Estimates, from a fitted model

Table. ML-estimated polycrystalline bulk modulus [GPa].
As4H4NClO6 25.0
Ti2IS 60
CuSbIO2 36.0
Y3O2 111
RbNaF3 29.0
Ge0.25Sn0.75O 39.6
Pb4Zr2Ta2O13 109
B0.3Nd0.7N 137
ZrCdF6 21.6
Ti2TlC 145
Mg3NdSe2 55
Rb7IO7 31.7
V2S (P4/nmm) 141
Co0.02Fe0.98 160
Gd2Na3GeBr5 24.4
Mg0.98Sn0.02 35.5